Estimated by a model fitted to DFT

ML-estimated r²SCAN+rVV10 run on CsCl-type NdCd(110) with a WC-type MoP(10-11) overlayer finished: work of interfacial separation = 2.9 J/m2
ML-estimated r²SCAN+rVV10 run on P42/nmc HfO2(101) on P-31m InSiTe3(0001) finished: work of interfacial separation = 0.33 J/m2
ML-estimated r²SCAN+rVV10 run on hexagonal Cd(10-11) with a hexagonal Mo2GaC(0001) overlayer finished: work of interfacial separation = 3.07 J/m2
ML-estimated r²SCAN+rVV10 run on L12 NbIr3(100) with a tetragonal CoGa3(001) overlayer finished: work of interfacial separation = 4.79 J/m2
ML-estimated r²SCAN+rVV10 run on hexagonal AlN(10-10) with a tetragonal TiAl3(101) overlayer (remark: this method failed a lab check: work of separation) finished: work of interfacial separation = 2.18 J/m2
ML-estimated r²SCAN+rVV10 run on SrO-terminated SrTiO3(001) (cubic perovskite structure)–Al(111) interface (remark: this method failed a lab check: a work of adhesion's change between two substrates) finished: work of separation (WoS) = 1.13 J/m2
ML-estimated r²SCAN+rVV10 run on I4/mmm VNi3(101) on P6/mmm YGa2(10-11) finished: work of interfacial separation = 3.77 J/m2
ML-estimated r²SCAN+rVV10 run on marcasite-type NiSb2(101) with an orthorhombic Nb3B4(001) overlayer finished: work of interfacial separation = 2.85 J/m2
ML-estimated r²SCAN+rVV10 run on Pm-3m LaPd3(111) on P63/mmc Cr2AlC(0001) finished: work of interfacial separation = 3.22 J/m2
ML-estimated r²SCAN+rVV10 run on Ia-3 Lu2O3(110) on Pm-3m TlCl(110) finished: work of interfacial separation = 1.07 J/m2
ML-estimated r²SCAN+rVV10 run on Ga2O3(010) (β-gallia structure)–Ca(001) interface (remark: this method failed a lab check: a work of adhesion's change between two substrates) finished: work of separation (WoS) = 3.06 J/m2
ML-estimated r²SCAN+rVV10 run on Cmcm ScSi(111) on P-3m1 SrMg2As2(10-11) (remark: this method failed a lab check: work of separation) finished: work of interfacial separation = 0.99 J/m2
ML-estimated r²SCAN+rVV10 run on cubic PtSn2(110) with a L12 VRh3(111) overlayer finished: work of interfacial separation = 2.93 J/m2
ML-estimated r²SCAN+rVV10 run on delafossite CuCrO2(1-102) with a tetragonal Zr2Si(001) overlayer (remark: this method failed a lab check: work of separation) finished: work of interfacial separation = 2.77 J/m2
ML-estimated r²SCAN+rVV10 run on C40 NbGe2(10-10) with a Heusler Co2FeSi(110) overlayer finished: work of interfacial separation = 3.65 J/m2
ML-estimated r²SCAN+rVV10 run on orthorhombic PbZrO3(001) with a tetragonal CoPt(001) overlayer (remark: this method failed a lab check: work of separation) finished: work of interfacial separation = 1.43 J/m2
ML-estimated r²SCAN+rVV10 run on Pnnm InS(010) on Fm-3m K2S(111) finished: work of interfacial separation = 0.31 J/m2
ML-estimated r²SCAN+rVV10 run on Fd-3m Ti2C(100) on Fd-3m MgRh2O4(100) (remark: this method failed a lab check: work of separation) finished: work of interfacial separation = 6.3 J/m2
ML-estimated r²SCAN+rVV10 run on cubic LaAlO3(100) with a cubic CaO(100) overlayer finished: work of interfacial separation = 1.21 J/m2
ML-estimated r²SCAN+rVV10 run on Mo2N(001) (anti-anatase structure)–NiAl(110) interface (remark: this method has passed no lab check, and failed one on pairs that react) finished: work of separation (WoS) = 3 J/m2
ML-estimated r²SCAN+rVV10 run on monoclinic Te2O5(100) with a hexagonal Ta3AlC2(0001) overlayer (remark: this method failed a lab check: work of separation) finished: work of interfacial separation = 4.26 J/m2
ML-estimated r²SCAN+rVV10 run on monoclinic Ba2ZnO3(001) with a tetragonal InGaAs2(112) [zincblende (110)] overlayer finished: work of interfacial separation = 1.3 J/m2
ML-estimated r²SCAN+rVV10 run on rhombohedral SbI3(01-12) with a fluorite CaF2(110) overlayer finished: work of interfacial separation = 0.26 J/m2
ML-estimated r²SCAN+rVV10 run on tetragonal AgLaOS(001) with a tetragonal CuGaSe2(110) overlayer finished: work of interfacial separation = 0.91 J/m2
ML-estimated r²SCAN+rVV10 run on cubic LiZn(100) with a cubic CoSi(110) overlayer finished: work of interfacial separation = 2.35 J/m2
ML-estimated r²SCAN+rVV10 run on rhombohedral Zr3O(0001) with a hexagonal SrAg5(0001) overlayer finished: work of interfacial separation = 2.97 J/m2
ML-estimated r²SCAN+rVV10 run on tetragonal Th2N2Te(101) with a tetragonal AlGaAs2(100) [zincblende (110)] overlayer finished: work of interfacial separation = 0.77 J/m2
ML-estimated r²SCAN+rVV10 run on orthorhombic Rb2P3(001) with an orthorhombic TiGe2(010) overlayer (remark: this method failed a lab check: work of separation) finished: work of interfacial separation = 0.45 J/m2
ML-estimated r²SCAN+rVV10 run on hexagonal CuS(0001) with a hexagonal Nb2AlC(0001) overlayer finished: work of interfacial separation = 4.83 J/m2
ML-estimated r²SCAN+rVV10 run on cubic FeNi3(100) with a bcc Nb(110) overlayer finished: work of interfacial separation = 5.14 J/m2
ML-estimated r²SCAN+rVV10 run on Pm-3m BaSnO3(110) on Pa-3 PtAs2(100) finished: work of interfacial separation = 1.23 J/m2
ML-estimated r²SCAN+rVV10 run on tetragonal V5Si3(100) with a cubic RuAl(100) overlayer finished: work of interfacial separation = 6.04 J/m2